Estimates, from a fitted model

# ML-estimated elastic constant C44 [GPa]; ML-estimated Debye temperature [kelvins]
Na3OI0.94S0.06, 18.4 276
CuIr, 126 340
CsRbCl2, 5.6 165
Mo3Ta2Sb3, 84 306
I6InRb3, 4.46 98.2
P63/mmc NbSb0.06Bi0.94S2, 12.6 200
Eu0.83I0.17, 15.0 128
La2Eu, 17.2 132
Fe5Cr3, 106 478
SiCu0.4Ag3.6O4, 20.3 209
Sc0.9977Pd0.0023, 28.6 348
EuTi0.88Nb0.12O3, 103 516
Zn3Ga2Fe2Si3S14, 26.2 327
MgVMo, 58 364
GaCo3P4, 83 511
Pr2Bi5F21, 31.5 268
Nb3.88Ge0.12, 22.9 278
YbFe2B2S, 97 427
Ti0.95Hf0.05C0.91, 176 875
strontium nitride (Ia-3), 24.9 287
NbSb, 82 341
Ti0.14V0.86, 43.2 383
iodine pentachloride, 5.9 141
ScFe3F12, 28.9 383
Rh0.95Ni0.05, 169 475
ordered Rb0.5Na1.5MoO4 (P-3m1), 21.8 321
YTi, 32.0 282
VCO3, 58 589
La0.8Lu0.2, 18.8 149
ScMo0.8V1.2Ga4, 76 426
ZnHBrO4, 17.9 295